Machine-learning estimates, not calculations

formula & theory & remark & ideal work of separation [J m⁻²] \\
\hline
orthorhombic CaAg(111) on cubic Ir(111) & ML-predicted r2SCAN+rVV10 & - & 3.1 \\
F-43m NiMnSb(100) on P63/mmc AgAlO2(10-10) & ML-predicted r2SCAN+rVV10 & this method failed a lab check: work of separation & 1.6 \\
cubic SrPd$_{2}$(100) on cubic ZnAl$_{2}$O$_{4}$(110) & ML-predicted r2SCAN+rVV10 & this method failed a lab check: work of separation & 1.5 \\
rhombohedral NiCl$_{2}$(0001) on tetragonal PbClF(001) & ML-predicted r2SCAN+rVV10 & - & 0.2 \\
P43212 Cu2S(100) on Fm-3m LiBr(100) & ML-predicted r2SCAN+rVV10 & - & 0.3 \\
tetragonal V$_{5}$Si$_{3}$(110) on cubic PbS(110) & ML-predicted r2SCAN+rVV10 & this method failed a lab check: work of separation & 2.5 \\
P63/mmc Ti2GaN(0001) on P-3m1 Ta2C(10-10) & ML-predicted r2SCAN+rVV10 & - & 7.6 \\
cubic LuRh$_{2}$(100) on tetragonal FeNi(001) & ML-predicted r2SCAN+rVV10 & - & 4.1 \\
cubic BaMoO$_{3}$(100) on hexagonal VB$_{2}$(10$\bar{1}$2) & ML-predicted r2SCAN+rVV10 & - & 3.9 \\
cubic CuS$_{2}$(100) on tetragonal PdHg(101) & ML-predicted r2SCAN+rVV10 & - & 1.1 \\
cubic CaF$_{2}$(111) on orthorhombic BaPdS$_{2}$(110) & ML-predicted r2SCAN+rVV10 & - & 0.4 \\
tetragonal CaHCl(001) on cubic Ca$_{2}$Ta$_{2}$O$_{7}$(100) & ML-predicted r2SCAN+rVV10 & - & 0.5 \\
orthorhombic PtSi(100) on rhombohedral NaErS$_{2}$(10$\bar{1}$1) & ML-predicted r2SCAN+rVV10 & this method failed a lab check: work of separation & 1.1 \\
TiSi$_{2}$(111) (Fddd) on rhombohedral CuRhO$_{2}$(10$\bar{1}$1) & ML-predicted r2SCAN+rVV10 & this method failed a lab check: work of separation & 3.2 \\
R-3m PtCoO2(01-12) on P-6m2 NbN(10-10) & ML-predicted r2SCAN+rVV10 & - & 2.4 \\
tetragonal Sr$_{3}$Ti$_{2}$O$_{7}$(001) on cubic AgCl(100) & ML-predicted r2SCAN+rVV10 & - & 1 \\
P4/mmm PdHg(101) on P4/mbm Mo3B2(100) & ML-predicted r2SCAN+rVV10 & - & 3 \\
cubic PaN(100) on cubic RuGe(100) & ML-predicted r2SCAN+rVV10 & this method failed a lab check: work of separation & 3.5 \\
hexagonal Ti$_{2}$AlC(0001) on orthorhombic SiS$_{2}$(100) & ML-predicted r2SCAN+rVV10 & this method failed a lab check: work of separation & 2.5 \\
hexagonal SrIn$_{2}$P$_{2}$(0001) on tetragonal BaSe$_{3}$(101) & ML-predicted r2SCAN+rVV10 & - & 1 \\
tetragonal Bi$_{2}$OS$_{2}$(001) on cubic SnTe(100) & ML-predicted r2SCAN+rVV10 & - & 0.4 \\
Ir(111)/TiO$_{2}$(001) (anatase type) interface & ML-predicted r2SCAN+rVV10 & this method failed a lab check: a work of adhesion's change between two substrates & 1.3 \\
Pm-3m TiRu(111) on Fd-3m MgCu2(111) & ML-predicted r2SCAN+rVV10 & - & 3.6 \\
Al(111)/B-type pentoxide-type Ta$_{2}$O$_{5}$(111) interface & ML-predicted r2SCAN+rVV10 & this method failed a lab check: a work of adhesion's change between two substrates & 1 \\